Formula & Symmetry & System & Theory & Remark & Result \\
\hline
MnSb$_{2}$S$_{4}$ & #12 & Mn/Sb site exchange, charge: 0 & ML-r2SCAN+rVV10 & - & site-exchange energy for two neighboring atoms 0.6 eV \\
amorphous Al58Cu42 oxide & - & - & ML-r2SCAN with HSE06's shift & a learned potential made the glass; this method failed a lab check & predicted band gap energy by the Tauc method 3.9 eV \\
trigonal SnS$_{2}$(0001)/monoclinic ZrO$_{2}$(110) heterointerface & - & - & ML-r2SCAN+rVV10 with HSE06 band edges & - & ΔE$_{v}$ (SnS$_{2}$ relative to ZrO$_{2}$) -0.6 eV \\
Ti$_{5}$RuSb$_{3}$ & #193 & Ru/Sb site exchange, charge: 0 & ML-r2SCAN meta-GGA & - & site-exchange energy for two neighboring atoms 1.5 eV \\